# Properties predicted by machine learning for known or invented materials

formula	space group	case	functional	remark	ε(0/+) − E_v [eV]
YAsO4	I41/a	oxygen self-interstitial	ML-r²SCAN with HSE06 band edges	further charges may be stable	1.45
V2O5	C2/m	nitrogen on the oxygen site	ML-HSE06 hybrid DFT	further charges may be stable	1.33
BaAl2O(FeO3)2	R32	interstitial O	ML-HSE06 hybrid DFT	further charges may be stable	0.88
Ba5SrO6	C2/m	samarium on the strontium site	ML-HSE06 hybrid DFT	further charges may be stable; 4f levels left out	3.50
cotunnite-type CdF2	-	fluorine self-interstitial	ML-r²SCAN with HSE06 band edges	further charges may be stable	1.13
Mg2Mo3O8	P63mc	Cl on O's site	ML-r²SCAN with HSE06 band edges	further charges may be stable	1.90
BaCaTe2O7	Ama2	tellurium vacancy	ML-DD-RSH-CAM	further charges may be stable	2.63
Cu3Ga3Te4Se2	C2	silicon on the gallium site	ML-HSE06 hybrid DFT	further charges may be stable	1.25